# Approximate values from a learned model for known or invented materials (not simulated directly)

Compound & Space group & Functional & Result \\
\hline
Zn6SiPo4 & I4/mmm & ML-r2SCAN+rVV10 & E 51 GPa \\
MoNiRh2 & Pmmn & ML-r2SCAN meta-GGA & T_vis of a 10 nm film 7.55 % \\